Estimated by a model fitted to DFT

| Crystal | Symmetry | Case | Method | Result |
|---|---|---|---|---|
| 4H-SiC | - | Ga_Si-Sr_C complex | ML-estimated HSE06 | neutral-state association energy 2.21 eV |
| wurtzite ZnO | P63mc | Ge_Zn substitution next to lithium in place of one zinc atom | estimated HSE06 | binding energy of the +1 complex 1.1 eV |
| ceria (CeO2) | - | complex of aluminum replacing a cerium atom and a cobalt atom at an interstitial site | ML-HSE06 | neutral-state association energy 3.56 eV |
| wurtzite GaN | - | substitutional P on the Ga site paired with the C_N substitutional defect at nearest-neighbour distance | ML-HSE06 | defect-pair binding energy for C_N(-1) + P_Ga(+2) → C_N–P_Ga(+1) 1.74 eV |
| bixbyite Y2O3 | - | nearest-neighbor pair of S replacing an O atom and a S_O substitution | surrogate HSE06 | pair binding energy (S_O(-1) + S_O(0) → S_O–S_O(-1)) 0.37 eV |
| β-Si3N4 | - | single Si atom replacing N and the Fe-on-Si substitution side by side | ML-predicted HSE06 | binding energy of the pair in charge state 0 2 eV |
| cuprite Cu2O | - | substitutional beryllium on the copper sublattice paired with an extra, interstitial hydrogen atom | estimated HSE06 | E_B (neutral) 1.14 eV |
| α-quartz GeO2 | - | complex of C at a site normally held by O and B substituting for Ge at nearest-neighbour separation | surrogate HSE06 | charge-neutral pair binding energy 2.81 eV |
| CuAu-I ordered InGaAs2 | - | Ge_In-Be_i complex, an ordered alloy | surrogate HSE06 | energy released by the reaction Ge_In(+1) + Be_i(+2) + 2 e⁻ → Ge_In–Be_i(+1) -0.08 eV |
| α-quartz SiO2 | - | nearest-neighbor pair of an extra, interstitial hydrogen atom and sodium substituting for silicon | ML-HSE06 | binding energy of the complex formed via Na_Si(-2) + H_i(+1) → Na_Si–H_i(-1) 3.93 eV |
| zinc-blende GaAs | F-43m | nearest-neighbor pair of a Cl interstitial and B replacing a Ga atom | ML-HSE06 | binding energy (positive if they attract) (B_Ga(0) + Cl_i(+1) → B_Ga–Cl_i(+1)) 0.42 eV |
| 2H-WSe2 | P63/mmc | C on Se's site next to interstitial K | estimated HSE06 | binding energy of the complex formed via C_Se(0) + K_i(+1) → C_Se–K_i(+1) 0.31 eV |
| zinc-blende SiGe | - | N in place of one Ge atom beside C replacing a Si atom, an ordered alloy | ML-estimated HSE06 | binding energy with the Fermi level at the valence band's top -0.03 eV |
| fluorite CaF2 | - | V_F-Co_i complex | surrogate HSE06 | Fermi-level-dependent binding energy at the conduction band's bottom 0.27 eV |
| cubic Sc2O3 | Ia-3 | Fe on Sc's site next to interstitial vanadium (V, which isn't a vacancy) | ML-estimated hybrid DFT (HSE06) | binding energy (positive if they attract) (Fe_Sc(-1) + vanadium_i(0) → Fe_Sc–vanadium_i(-1)) 1.26 eV |
| bulk 2H-MoS2 | - | Mo vacancy and Ni substituting for Mo on neighbouring sites | surrogate HSE06 | binding energy for E_F pinned at the valence band's top 1.01 eV |
| bulk hexagonal BN | - | Al on the B sublattice with a single Se atom replacing N as its nearest neighbour | surrogate HSE06 | binding energy of the neutral pair 1.49 eV |
| zinc-blende InP | F-43m | O at an interstitial site immediately neighbouring one Cr atom in an interstitial position | ML-predicted HSE06 | binding energy (positive if they attract) (between neutral defects) 0.37 eV |
| InGaZnO4 | P2/m | complex of substitutional Sc on the In sublattice and a W atom occupying an In site, an ordered alloy | surrogate HSE06 | binding energy (positive if they attract) (between neutral defects) 0.08 eV |
| tungstenite (WS2) | P63/mmc | interstitial Fe next to interstitial Na | ML-estimated HSE06 | binding energy evaluated at the conduction band's bottom 0.09 eV |
| beta-Ga2O3 | C2/m | nearest-neighbor pair of a W_Ga substitution and substitutional S on the O sublattice | ML-predicted HSE06 | binding energy for E_F pinned at mid-gap -0.17 eV |
| Hf0.5Zr0.5O2 in hafnia's polar orthorhombic form, with Hf and Zr in alternate (001) planes | - | Li on Hf's site next to a vacancy of Hf | surrogate HSE06 | charge-neutral pair binding energy 1.46 eV |
| diamond cubic Si | Fd-3m | Li_i interstitial beside antimony replacing a silicon atom | surrogate HSE06 | neutral binding energy -0.1 eV |
| ZrSiO4 | I41/amd | substitutional Ga on the Zr site directly beside Al substituting for Zr | ML-estimated HSE06 | pair binding energy (Al_Zr(0) + Ga_Zr(-1) → Al_Zr–Ga_Zr(-1)) 0.39 eV |
| diamond-cubic Ge | Fd-3m | Sn at a Ge site paired with a C atom at an interstitial site | estimated HSE06 | binding energy, neutral complex from neutral partners 0.22 eV |
| polar orthorhombic HfO2 | - | I replacing an O atom paired with the Hf vacancy | surrogate HSE06 | energy lowering upon pairing, I_O(+1) + v_Hf(-2) → I_O–v_Hf(-1) 4.19 eV |
| bixbyite In2O3 | - | vacancy of In next to a vacancy of In | ML-estimated HSE06 | binding energy of the neutral pair 1.31 eV |
| zinc-blende GaP | F-43m | substitutional Lu on the Ga site adjacent to the La-on-Ga substitution | ML-HSE06 | binding energy (positive if they attract) (Fermi level at the conduction band's bottom) -0.03 eV |
| monoclinic ZrO2 | P21/c | Na-on-Zr substitution with one As atom in place of a host O atom as its nearest neighbour | surrogate HSE06 | neutral-state association energy 6.52 eV |
| α-Al2O3 | - | first-neighbour pair formed by the V_Al defect and one Mn atom in an interstitial position | surrogate HSE06 | pair binding energy (v_Al(-3) + Mn_i(+1) → v_Al–Mn_i(-2)) 2.76 eV |
| Si2N2O | Cmc21 | 1NN complex of a single Si vacancy with an interstitial Cl atom | ML-estimated HSE06 | energy lowering upon pairing, v_Si(+1) + Cl_i(+1) → v_Si–Cl_i(+2) 2.55 eV |
| diamond (C) | - | Cr_i interstitial paired with an extra, interstitial Fe atom | ML-HSE06 | pair binding energy (Cr_i(+2) + Fe_i(+1) → Cr_i–Fe_i(+3)) -0.91 eV |